Estimates, from a fitted model

Columns: ML-estimated modulus of compression [GPa]; ML-estimated thermal conductivity [W m⁻¹ K⁻¹]
Tm0.4W0.6 = 150 20.4
Li3LaSb2 = 44 2.43
Al6F4O2 = 90 4.50
Re0.09Nb0.91B2 = 300 66
CeB5ClO11 = 56 5.3
Pnma PrNO4 = 73 2.29
Cd6P3Se5Cl11 = 23 0.68
Sr3Sb2 = 35 1.31